Output of a DFT surrogate for materials that may not exist (not calculations).

When a RhSi/CdZnTe2(110) Schottky contact is calculated with ML-r2SCAN with HSE06 band edges (remark: this method failed a lab check), the φBn is 0.6 eV.
We ran ML-r2SCAN with HSE06 band edges on a Sc2Pt/SiGe(110) Schottky contact (remark: this method failed a lab check) and found that its φBn is 0.5 eV.
When a Co/CdS(10-10) Schottky contact is calculated with ML-r2SCAN with HSE06 band edges (remark: this method failed a lab check), the φBn is 0.2 eV.
When ZrCu5 on β-Ga2O3(001) is calculated with ML-r2SCAN with HSE06 band edges (remark: this method failed a lab check), the φBn is 0.1 eV.
We ran ML-r2SCAN with HSE06 band edges on a GdB2/4H-SiC(0001) Schottky contact (remark: this method failed a lab check; 4f levels left out) and found that its φBn is 1.3 eV.
When a CoSn2/H-terminated diamond(100) Schottky contact is calculated with ML-r2SCAN with HSE06 band edges (remark: this method failed a lab check), the φBn is 4.9 eV.
We ran ML-r2SCAN with HSE06 band edges on PtCoO2 on InP(001) (remark: this method failed a lab check) and found that its φBn is 0.3 eV.
When a TiNi/Si(111) Schottky contact is calculated with ML-r2SCAN with HSE06 band edges (remark: this method failed a lab check), the φBn is 0.3 eV.
We ran ML-r2SCAN with HSE06 band edges on a Hf5Sn3/GaN(0001) Schottky contact (remark: this method failed a lab check) and found that its φBn is 0.4 eV.
We ran ML-r2SCAN with HSE06 band edges on a TiOs/InP(110) Schottky contact (remark: this method failed a lab check) and found that its φBn is 0.2 eV.
When a ZrVSi/6H-SiC(0001) Schottky contact is calculated with ML-r2SCAN with HSE06 band edges (remark: this method failed a lab check), the φBn is 1.1 eV.
We ran ML-r2SCAN with HSE06 band edges on LaPt5 on Si(001), with segregated Al (remark: this method failed a lab check) and found that its φBn is 0.6 eV.
We ran ML-r2SCAN with HSE06 band edges on a Pd2As/Si(110) Schottky contact (remark: this method failed a lab check) and found that its φBn is 0.6 eV.
We ran ML-r2SCAN with HSE06 band edges on NbZn3 on In2AsP(110) (remark: this method failed a lab check) and found that its φBn is -0.1 eV.
We ran ML-r2SCAN with HSE06 band edges on YZn on Si(111), with segregated Sn (remark: this method failed a lab check) and found that its φBn is 0.3 eV.
We ran ML-r2SCAN with HSE06 band edges on an Au5Sn/N-terminated diamond(100) Schottky contact (remark: this method failed a lab check) and found that its φBn is 3.3 eV.
When a TaB/Ge(100) Schottky contact is calculated with ML-r2SCAN with HSE06 band edges (remark: this method failed a lab check), the φBn is 0.6 eV.
When a ReSi/GaSb(100) Schottky contact is calculated with ML-r2SCAN with HSE06 band edges (remark: this method failed a lab check), the φBn is 0.4 eV.
We ran ML-r2SCAN with HSE06 band edges on a NbIr/AlAs(001) Schottky contact (remark: this method failed a lab check) and found that its φBn is 0.8 eV.
When a NbNi3/AlGaN2(0001) Schottky contact is calculated with ML-r2SCAN with HSE06 band edges (remark: this method failed a lab check), the φBn is 1.8 eV.
We ran ML-r2SCAN with HSE06 band edges on an YRh/SiGe(110) Schottky contact (remark: this method failed a lab check) and found that its φBn is 0.6 eV.
When an ErAs/Ge(111) Schottky contact is calculated with ML-r2SCAN with HSE06 band edges (remark: this method failed a lab check; 4f levels left out), the φBn is 0.3 eV.
We ran ML-r2SCAN with HSE06 band edges on ZrCu5 on AlN(0001) (remark: this method failed a lab check) and found that its φBn is 2.8 eV.
We ran ML-r2SCAN with HSE06 band edges on a PtGe/AlGaN2(0001) Schottky contact (remark: this method failed a lab check) and found that its φBn is 2.1 eV.